Rough figures, taken from calculations and perturbed at random

compound & symmetry & system & method & remark & result \\
\hline
baddeleyite-type hafnium oxide & - & Cu$_\text{i}$–Lu$_\text{Hf}$ & approximate HSE06 & - & transition level above valence band (0/-2) 5.07 eV \\
beta-gallium oxide & C2/m, #12 & Li$_\text{Ga}$–Fe$_\text{Ga}$ & approximate HSE06 & - & binding energy (positive if they attract) (Fe_Ga(0) + Li_Ga(0) → Fe_Ga–Li_Ga(0)) 0.78 eV \\
garnet YAG & - & interstitial Co diffusion, q=0, unpaired electrons: 1 & approximate r2SCAN & - & migration barrier (in all three dimensions) 0.02 eV \\
tetragonal tin monoxide & - & interstitial Si diffusion, q=0 & approximate HSE06 & In r2SCAN a form with the displaced host atom further from the guest, or the host further rearranged, lies up to 0.2 eV below the lowest compact form; In r2SCAN, at the lowest form, the triplet lies only +0.07 eV from the closed shell before it relaxes, and no path was calculated in it & migration barrier (within the (0 0 1) plane) 2.23 eV \\
hcp titanium & - & vacancy-assisted diffusion of substitutional Mo on Ti sites & approximate r2SCAN & - & migration barrier (in all three dimensions) 0.52 eV \\
wurtzite ZnO & P63mc & Ga on Zn's site next to Na on Zn's site & approximate HSE06 & a level of Na_Zn may be missing & binding energy (positive if they attract) (Fermi level at the valence band's top) 0.52 eV \\
θ-alumina & - & interstitial vanadium diffusion, q=+3, unpaired electrons: 2 & approximate HSE06 & - & migration barrier (along [0 1 0]) 0.8 eV \\
wurtzite AlN & P63mc & Hf on Al's site next to Zr on Al's site & approximate HSE06 & - & binding energy (positive if they attract) (Hf_Al(+1) + Zr_Al(0) → Hf_Al–Zr_Al(+1)) 0.62 eV \\
wurtzite GaN & P63mc & As on N's site next to Be on Ga's site & approximate HSE06 & As_N–Be_Ga can rearrange into a lower defect & binding energy (positive if they attract) (As_N(+1) + Be_Ga(0) + h⁺ → As_N–Be_Ga(+2)) 2.4 eV \\
diamond cubic Si & Fd-3m & Al on Si's site next to interstitial F & approximate HSE06 & - & binding energy (positive if they attract) (Al_Si(-1) + F_i(+1) → Al_Si–F_i(0)) 1.16 eV \\
2H-tungsten disulfide & - & N$_\text{S}$–N$_\text{S}$ & approximate HSE06 & N_S–N_S(-1) has its parts in two layers; N_S–N_S(-2) has its parts in two layers & transition level above valence band (-1/-2) 0.33 eV \\
cadmium telluride (CdTe) & - & Cl$_\text{Te}$–Ag$_\text{Cd}$ & approximate HSE06 & - & binding energy (positive if they attract) (Ag_Cd(-1) + Cl_Te(+1) → Ag_Cd–Cl_Te(0)) 0.87 eV \\
monoclinic HZO (HfZrO$_4$) & Pc, #7 & Y$_\text{Hf}$–La$_\text{Hf}$, long-range-ordered alloy & approximate HSE06 & - & binding energy (positive if they attract) (La_Hf(-1) + Y_Hf(-1) → La_Hf–Y_Hf(-2)) -0.21 eV \\
rutile SnO2 & P42/mnm & Al on Sn's site next to Sb on Sn's site & approximate HSE06 & - & binding energy (positive if they attract) (Fermi level at the conduction band's bottom) 0.41 eV \\
zinc selenide (ZnSe) & - & interstitial Hf diffusion, q=+4 & approximate r2SCAN & In r2SCAN a form with the displaced host atom further from the guest, or the host further rearranged, lies up to 0.1 eV below the lowest compact form & migration barrier (in all three dimensions) 0.79 eV \\
bixbyite indium oxide & Ia-3, #206 & W$_\text{In}$–Sn$_\text{In}$ & approximate HSE06 & - & binding energy (positive if they attract) (between neutral defects) -0.13 eV \\